| crystal | symmetry | theory | plasma frequency [eV] |
|---|---|---|---|
| tetragonal LaCu2Bi2O4Te2 | I4/mmm, tetragonal | ML-r²SCAN+rVV10 | 2.26 |
| tetragonal Ac2YSe4 | I-42d, tetragonal | ML-r²SCAN+rVV10 | 2.06 |